# Neural-network predictions for real and hypothetical materials (not first-principles results)

ML-r2SCAN with HSE06 band edges predicts that the GaSb (110)/ZrPt3 interface (remark: this method failed a lab check) has an n-SBH of 0.4 eV.
ML-r2SCAN with HSE06 band edges predicts that the Si (110)/Hf5Si3 interface, with Hf segregation (remark: this method failed a lab check) has an n-SBH of 0.3 eV.